| Formula | Method | Remark | Young modulus [GPa] |
|---|---|---|---|
| amorphous titanium gallium indium oxide (Ga/(Ti+Ga+In) = 0.19, In/(Ti+Ga+In) = 0.09) | ML-r2SCAN+rVV10 | a learned potential made the glass | 121 |
| amorphous lanthanum indium titanium oxide (In/(La+In+Ti) = 0.38, Ti/(La+In+Ti) = 0.21) | ML-r2SCAN+rVV10 | a learned potential made the glass | 92 |